Nb<sub>6</sub>C<sub>5</sub>/CdSe(0001) contact | ML-r2SCAN with HSE06 band edges (remark: this method failed a lab check) | electron barrier -0.40 eV
hexagonal S<sub>2</sub>SnTa (P-6m2) | ML-r²SCAN | plasma frequency 4.39 eV
tetragonal BaCuFS (P4/nmm), Ag-for-Cu substitution, growth conditions most conducive to defect formation | ML-r2SCAN with HSE06 band edges (remark: further charges may be stable) | formation energy with Fermi level in mid gap 0.19 eV
tetragonal Cu<sub>2</sub>IrO<sub>4</sub> (P4<sub>1</sub>22) | ML-r2SCAN, quasi-harmonic to first order | mean linear thermal expansion at 300 K by r2SCAN 6.8 10⁻⁶/K
tetragonal AgCsKNbS<sub>4</sub> (I-4) | ML-r2SCAN+rVV10 | bulk modulus 24.2 GPa
a-(Al<sub>2</sub>O<sub>3</sub>)<sub>0.361</sub>(Ta<sub>2</sub>O<sub>5</sub>)<sub>0.279</sub>(SiO<sub>2</sub>)<sub>0.361</sub> | ML-r²SCAN (remark: a learned potential made the glass) | formation energy -3.00 eV/atom
CaCuO2 (P4/mmm), O migration by the interstitial mechanism, path: the easiest | ML-r2SCAN on a learned potential's paths | migration barrier 1.14 eV
monolayer MoSSe (S side down) on ZrSiTe | ML-r2SCAN+rVV10 | unrelaxed work of separation 0.29 J/m²